Likewise, Cs2HgS2(H2O)2 possesses an ML-estimated atomic volume of 19.75 Å³. Likewise, CsBiTe<sub>2</sub> (P2<sub>1</sub>/c, No. 14) possesses an ML-estimated band gap of 0.46 eV. Likewise, LiNbSe<sub>2</sub>O<sub>7</sub> possesses an ML-estimated band gap of 3.80 eV. Likewise, Tm2CdO4 possesses an ML-estimated band gap of 4.24 eV.